Machine-learning estimates, not calculations

According to estimated r2SCAN+rVV10, P21/c Ba3As14(010) on C2/c LaNbO4(110) has a work of separation of 0.43 J/m².
At the estimated r2SCAN+rVV10 level, MgAu(111) deposited on PtTe(0001) shows a work of separation of 1.06 J/m².
According to estimated r2SCAN+rVV10, Cmcm ScSi(010) on P-4m2 Ga2AsP(100) [zincblende (110)] (remark: this method failed a lab check: work of separation) has a work of separation of 1.65 J/m².
According to estimated r2SCAN+rVV10, Fm-3m Rh2P(110) on F-43m CdTe(100) (remark: this method failed a lab check: work of separation) has a work of separation of 1.09 J/m².
At the estimated r2SCAN+rVV10 level, NdZn(110) deposited on LaRu$_{2}$(110) shows a work of separation of 3.34 J/m².
According to estimated r2SCAN+rVV10, NaCl(110) deposited on AlF$_{3}$(10-14) has a work of separation of 0.72 J/m².
At the estimated r2SCAN+rVV10 level, BaNb$_{4}$O$_{6}$(001) deposited on B$_{13}$C$_{2}$(01-15) shows a work of separation of 1.46 J/m².
At the estimated r2SCAN+rVV10 level, BaNiF$_{6}$(11-20) deposited on CuGaS$_{2}$(101) shows a work of separation of 0.6 J/m².
At the estimated r2SCAN+rVV10 level, MgCl$_{2}$(0001) deposited on cubic GeTe(111) shows a work of separation of 0.16 J/m².
At the estimated r2SCAN+rVV10 level, Pt$_{3}$Si(10-1) deposited on RuP$_{2}$(010) (remark: this method failed a lab check: work of separation) shows a work of separation of 2.57 J/m².
According to estimated r2SCAN+rVV10, VIr$_{3}$(110) deposited on SrBiO$_{3}$(10-1) (remark: this method failed a lab check: work of separation) has a work of separation of 3.39 J/m².
According to estimated r2SCAN+rVV10, VIr$_{3}$(110) deposited on MoP(10-10) has a work of separation of 4.14 J/m².
At the estimated r2SCAN+rVV10 level, P4/mmm FeNi(001) on Pm-3m YMg(100) shows a work of separation of 2.77 J/m².
According to estimated r2SCAN+rVV10, GaAs(100) deposited on Li$_{2}$Te(111) has a work of separation of 0.52 J/m².
At the estimated r2SCAN+rVV10 level, Zr(0001) deposited on K(111) shows a work of separation of 0.99 J/m².
According to estimated r2SCAN+rVV10, P2/c YTaO4(001) on Pnnm PtO2(100) has a work of separation of 2 J/m².